Rough figures, taken from calculations and perturbed at random.

Within approximate DFT (r2SCAN), the metastable (0/1−) level relative to the valence band maximum for Hf_Al-C_Al in alpha-Al₂O₃ (remark: C_Al–Hf_Al(0) has rearranged away from the named sites) comes to 4.34 eV.
Approximate hybrid DFT (HSE06) | Ca on Ga's site next to a vacancy of O in β-Ga2O3 (C2/m) | metastable (1+/0) level relative to the valence band maximum | about 3.6 eV
Going by approximate DFT (r2SCAN), the metastable (1+/0) level relative to the valence band maximum for B on C's site next to a vacancy of Si in 4H-SiC (P63mc) (remark: B_C–v_Si(0) can rearrange into a lower defect; B_C–v_Si can rearrange into a lower defect) should be -0.14 eV.
Next is Y_Hf-N_O in monoclinic HfZrO₄ (Pc, ordered alloy structure), where approximate DFT (r2SCAN) puts the metastable (0/1−) level relative to the valence band maximum at about 1.12 eV.
If you need the metastable (6+/5+) level relative to the valence band maximum for V_O-C_O in bixbyite In₂O₃ (Ia-3) (remark: C_O–v_O(+6) may not be converged), approximate DFT (r2SCAN) gives 0.0 eV.
The metastable (3−/4−) level relative to the valence band maximum that approximate DFT (r2SCAN) assigns to Mg_Si-Ge_Si in β-Si₃N₄ (remark: Ge_Si–Mg_Si(-4) has rearranged away from the named sites; some electrons of Ge_Si–Mg_Si(-4) may be the host's own; Ge_Si–Mg_Si(-4) may not be converged) is 3.5 eV.
In approximate DFT (r2SCAN), the metastable (7+/6+) level relative to the valence band maximum associated with Zr_In-C_O in bixbyite In₂O₃ (remark: C_O–Zr_In(+7) may not be converged) is -0.20 eV.
In this work, the metastable (0/1−) level relative to the valence band maximum for a vacancy of Te next to a vacancy of Zn in ZnTe (F-43m) at the approximate DFT (r2SCAN) level is about 1.94 eV.
Estimated metastable (3+/2+) level relative to the valence band maximum for N on O's site next to interstitial Li in wurtzite ZnO (P63mc) (approximate hybrid DFT (HSE06)): -0.40 eV.
As for V_O-C_Si in low quartz (SiO₂) (remark: C_Si–v_O(+2) may not be converged), the metastable (2+/1+) level relative to the valence band maximum with approximate DFT (r2SCAN) comes out at about 3.45 eV.
Applied to Si_N-C_N in β-Si₃N₄ (P6₃/m), approximate PBE0 gives the metastable (1+/0) level relative to the valence band maximum as about 1.2 eV.
Approximate DFT (r2SCAN) | Mg_Hf-Mg_Hf in monoclinic HfZrO₄ (Pc, ordered alloy structure) (remark: the host may rearrange around Mg_Hf–Mg_Hf(0)) | metastable (0/1−) level relative to the valence band maximum | about 0.4 eV
